All values below are estimates from a machine-learned model of what the named method would give, not calculations or measurements. Some random noise has been added.

Within estimated HSE, the association energy for neutral pair from neutral constituents (positive if bound) for a vacancy of Ti next to interstitial Sc in rutile TiO2 (P42/mnm) comes to 8.6 eV.
Evaluating the pair binding energy for neutral pair from neutral constituents (energy cost of separating the pair) for the S-Li pair (S_N–Li_i) in h-boron nitride with estimated HSE gives 0.4 eV.
In estimated r2SCAN+rVV10, the relaxed work of separation (cost per unit area of detaching the film, with the impurity on the more favourable face) associated with the interface between Mo (110) and Y2O3 (110) (bixbyite type) containing 7.6e14 atoms/cm² of N (remark: this method failed a lab check: a work of adhesion's change between two substrates) is 1.37 J m⁻².
The estimated r2SCAN+rVV10 number for the impurity-modified work of separation of the V (110)/LiTaO3 (10-10) (lithium niobate type) junction incorporating 5.7e14 atoms/cm² of C (remark: this method failed a lab check: a work of adhesion's change between two substrates) is about 1.62 J m⁻².
What does estimated HSE give for the binding energy (energy released on pairing) for neutral defects of a W–Cd defect pair (W_i–Cd_Ge) in zincblende SiGe (ordered mixed crystal)? 1.97 eV.
In the estimated r²SCAN description of the Mn interstitial at the interface that Si (111) forms with Sr (remark: an idealized interface), the dopant segregation energy (positive if the dopant prefers the semiconductor interior to every interface site) is about -0.5 eV.
The estimated HSE number for the association energy for neutral defects (positive if bound) of the complex formed by an Al-on-Zn substitution and a Re-on-Zn substitution in cubic zinc monosulfide is 0.3 eV.
At the estimated HSE level, the total neutral-cluster binding energy for a single Sb2SV defect in diamond cubic silicon is 6.04 eV.
